Estimated by a model fitted to DFT

compound; symmetry; case; functional; remark; result
hexagonal La2O3; -; one N atom in place of a host O atom and the Se_O substitutional defect on neighbouring sites; ML-predicted HSE06; shallow levels aren't counted; transition level above valence band (+2/+1) 2.01 eV
α-quartz SiO2; -; Be replacing a Si atom next to Cu substituting for Si; ML-HSE06; shallow levels aren't counted; ε(-1/-2) referenced to the valence band edge 3.25 eV
bixbyite Y2O3; -; In occupying one Y site directly beside Ge occupying one Y site; estimated HSE06; -; binding energy associated with Ge_Y(-2) + In_Y(0) → Ge_Y–In_Y(-2) 0.17 eV
HfZrO4; Pc; nearest-neighbor pair of P at a Zr site and As on the O site, an ordered alloy; ML-predicted HSE06; -; complex binding energy, As_O(-1) + P_Zr(+1) → As_O–P_Zr(0) 1.83 eV